Estimates for ideal, clean interfaces

Formula; Functional; Remark; Work of separation [J/m²]
hafnium oxide (001) (baddeleyite type)/lanthanum (001) interface; ML-predicted r²SCAN+rVV10; this method failed a lab check: a work of adhesion's change between two substrates; 2.16
R-3m SmSI(0001) on P-3m1 Nd2O3(0001); ML-predicted r²SCAN+rVV10; -; 0.41
lithium fluoride (100) (Fm3̄m)/strontium zirconate (001) (Pnma) stack; ML-predicted r²SCAN+rVV10; -; 0.59
dicalcium silicide (001) (Pnma)/molybdenum trioxide (100) (Pnma) stack; ML-predicted r²SCAN+rVV10; -; 2.37
indium (001) (I4/mmm)/terbium arsenide (100) (Fm3̄m) stack; ML-predicted r²SCAN+rVV10; -; 0.81
Pm-3n W(100) on P-3m1 PtTe2(0001); ML-predicted r²SCAN+rVV10; -; 2.51
FeNi₃ (100) (Pm3̄m)/cobalt (110) (Fm3̄m) stack; ML-predicted r²SCAN+rVV10; -; 4.65
dysprosium (101̄1) (P6₃/mmc)/lanthanum dihydride (111) (Fm3̄m) stack; ML-predicted r²SCAN+rVV10; -; 1.57
Fm-3m ZrC(100) on C2/m TaSb2(20-1); ML-predicted r²SCAN+rVV10; -; 1.05
cesium (110) (Im3̄m)/germanium telluride (112̄0) (R3m) stack; ML-predicted r²SCAN+rVV10; this method failed a lab check: work of separation; 0.76
Ag₃Sn (001) (Pmmn)/LaCu₂ (101̄0) (P6/mmm) stack; ML-predicted r²SCAN+rVV10; -; 2.18
P63/mmc Tb(0001) on Pm-3m TmIn3(100); ML-predicted r²SCAN+rVV10; -; 2.53
In₆WO₁₂ (0001) (R3̄)/platinum disulfide (0001) (P3̄m1) stack; ML-predicted r²SCAN+rVV10; -; 0.36
P6/mmm SrPd5(0001) on Fm-3m ZrO2(111); ML-predicted r²SCAN+rVV10; this method failed a lab check: work of separation; 1.29
zirconia (100) (Pca2₁)/hafnium oxide (001) (P4₂/nmc) stack; ML-predicted r²SCAN+rVV10; -; 2.64
P-6m2 NbN(10-11) on Fm-3m Au(100); ML-predicted r²SCAN+rVV10; -; 3.38
Al-ended 211 MAX-type Ta₂AlC (0001)/tantalum (110) interface; ML-predicted r²SCAN+rVV10; this method has passed no lab check, and failed one on pairs that react; 4.39
discandium carbide (011̄1) (P3̄m1)/CuAl (101̄) (C2/m) stack; ML-predicted r²SCAN+rVV10; -; 2.68
P63/mmc Ti2GaN(0001) on P4/mbm Hf3Si2(111); ML-predicted r²SCAN+rVV10; -; 4.29
rutile-type tin dioxide (101)/lead (001) interface; ML-predicted r²SCAN+rVV10; this method failed a lab check: a work of adhesion's change between two substrates; 1.02
Ba₂ZrO₄ (001) (I4/mmm)/tin monoxide (001) (P4/nmm) stack; ML-predicted r²SCAN+rVV10; -; 0.27
Pm-3m FeCo(110) on Fm-3m Na2S(111); ML-predicted r²SCAN+rVV10; this method failed a lab check: work of separation; 0.51
Ti₂Se (110) (Pnnm)/hafnium oxide (101) (P4₂/nmc) stack; ML-predicted r²SCAN+rVV10; this method failed a lab check: work of separation; 2.18
MgAu (111) (Pm3̄m)/molybdenum disilicide (110) (I4/mmm) stack; ML-predicted r²SCAN+rVV10; -; 2.52